Machine-learning estimates, not calculations

alpha-quartz SiO2 in P3221, nearest-neighbor pair of an O_i interstitial and I at an O site | estimated HSE06 | association energy for I_O(+1) + O_i(-1) → I_O–O_i(0): 2.92 eV